Surrogate-model predictions

According to ML-predicted r2SCAN+rVV10, YGe<sub>3</sub>(010) grown on InGaO<sub>3</sub>(0001) (remark: this method failed a lab check: work of separation) has a work of interfacial separation of 2.41 J m⁻².

According to ML-predicted r2SCAN+rVV10, MgB<sub>4</sub>(101) grown on BeO<sub>2</sub>H<sub>2</sub>(001) has a work of interfacial separation of 1.34 J m⁻².

At the ML-predicted r2SCAN+rVV10 level, Pnnm PtGe2(010) on Pm-3m YZn(110) shows a work of interfacial separation of 2.54 J m⁻².

According to ML-predicted r2SCAN+rVV10, Fm-3m Pb(100) on R-3m CuInO2(01-12) (remark: this method failed a lab check: work of separation) has a work of interfacial separation of 0.73 J m⁻².